Learned estimates of DFT results (not first-principles results).

ML-r2SCAN+rVV10 run on C3H9Cl2N5 [P-1] finished: bulk modulus B = 17.4 GPa